{"formula": "carbon", "sg": "P6₃/mmc", "case": "dilute-limit Sb incorporation", "xc": "ML-r2SCAN+rVV10", "solution energy E_sol (elemental solute reference) [eV]": 7.29}
{"formula": "Al4C3", "sg": "R-3m", "case": "Be on Al's site", "xc": "ML-r2SCAN with HSE06 band edges", "remark": "further charges may be stable", "(0/-) charge transition level above the VBM [eV]": 0.06}
{"formula": "Pm3̄m FeNi₃ (111)/Cmc2₁ Bi₂GeO₅ (110)", "xc": "ML-r2SCAN+rVV10", "remark": "this method failed a lab check", "W_sep [J m-2]": 1.25}
{"formula": "Sr₆LaZr₈In₅Rh₂", "sg": "P4/mmm", "xc": "ML-DFT-r2SCAN", "ωp [eV]": 2.25}
{"formula": "Ti₂Ga", "sg": "I4/mmm", "xc": "ML-DFT-r2SCAN", "incompressibility [GPa]": 120}
{"formula": "Rb₂Ga₂As₂O₇", "sg": "P3̄m1", "xc": "ML-r2SCAN+U", "G [GPa]": 22.9}
{"formula": "zirconium silicon selenide/monolayer MoSSe (Se side down) contact", "xc": "ML-r2SCAN+rVV10 with HSE06 band edges", "remark": "this method failed a lab check", "n-type barrier height [eV]": 1.35}
{"formula": "calcium dicarbide (111)", "sg": "C2/m", "xc": "ML-r2SCAN+rVV10", "valence band maximum below the vacuum level [eV]": 5.33}
{"formula": "CaLa₂Au₃", "sg": "Cmmm", "xc": "ML-DFT-r2SCAN", "estimated bandgap energy [eV]": 0.00}
{"formula": "two-layer MnSeS slab", "xc": "ML-r2SCAN+rVV10", "remark": "this method failed a lab check", "work of separation W_sep [J m-2]": 0.310}
{"formula": "I4/mmm Cs₂HgO₂ (001)/Fd3̄m lanthanum zirconate (110) interface", "xc": "ML-r2SCAN+rVV10 with HSE06 band edges", "valence-band edge of Cs₂HgO₂ above that of La₂Zr₂O₇ [eV]": 1.22}
{"formula": "P-3m1 Rb2PtC2(11-20) on I4/mmm K2HgO2(001)", "xc": "ML-r2SCAN+rVV10 with HSE06 band edges", "valence-band edge of Rb₂PtC₂ above that of K₂HgO₂ [eV]": 2.25}
{"formula": "R3̄ zinc hexafluorostannate (011̄2) covered by P6/mmm tantalum diboride (0001)", "xc": "ML-r2SCAN+rVV10 with HSE06 band edges", "remark": "this method failed a lab check", "n-type barrier height [eV]": 0.44}
{"formula": "Ca3Cu2Zn3", "sg": "Cmcm", "case": "(001) surface", "xc": "ML-DFT-r2SCAN", "WF [eV]": 3.08}
{"formula": "P-3m1 BaMg2P2(0001) on Cmc21 Bi2SiO5(100)", "xc": "ML-r2SCAN+rVV10", "remark": "this method failed a lab check", "W_sep [J m-2]": 1.56}
{"formula": "SrYAgSn", "sg": "F4̄3m", "xc": "ML-DFT-r2SCAN", "ωp [eV]": 2.94}